Output of a DFT surrogate for materials that may not exist (not simulated directly):

| crystal | symmetry | method | K/G |
|---|---|---|---|
| SrPtZn2Ga | Imm2 | ML-r2SCAN | 3.12 |
| HgTi3N | Cmcm | ML-r2SCAN | 1.90 |
| Tl2PbHfSe4 | C2/c | ML-r2SCAN+rVV10 | 1.92 |
| Sm3Zr3Ti6Co2As4 | P42/mmc | ML-r2SCAN | 1.76 |
| CaLa2Ga3Cu3Pd3 | P2/m | ML-r2SCAN | 3.01 |
| Rh5Ni | Amm2 | ML-r2SCAN | 2.36 |
| TiTa2Ge2 | P4/mbm | ML-r2SCAN | 1.73 |
| Tm2CoGe2 | C2/m | ML-r2SCAN | 1.54 |
| TaAl2Fe6Si2Ir | P21/m | ML-r2SCAN | 1.86 |
| LaSiSe2N | Cmcm | ML-r2SCAN | 1.95 |
| Y8HfGa5Pb15 | P4mm | ML-r2SCAN | 1.98 |
| La2InB | Amm2 | ML-r2SCAN | 2.23 |
| MnVWO6 | P-1 | ML-r2SCAN+U | 2.19 |
| Nd2PdPb | P21/c | ML-r2SCAN | 2.69 |
| CsLiCaP2O7 | Pmc21 | ML-r2SCAN | 1.88 |
| Rh4Zn3 | I4/mmm | ML-r2SCAN | 2.45 |
| Zr3TiNb3N8 | R-3m | ML-r2SCAN | 1.63 |
| LaScAg4 | C2/m | ML-r2SCAN | 3.27 |
| Pd5RhAs | P4/mmm | ML-r2SCAN | 3.04 |
| Sr2Pt4ZnGe3 | P-4m2 | ML-r2SCAN | 5.01 |
| Zr6BBi | Amm2 | ML-r2SCAN | 2.00 |
| SrIr2SiAs | P4/mmm | ML-r2SCAN | 1.95 |
| Mo6OsCo | Pm-3 | ML-r2SCAN | 2.23 |
| Sr21LuTa2Au7C10 | I-42m | ML-r2SCAN | 1.98 |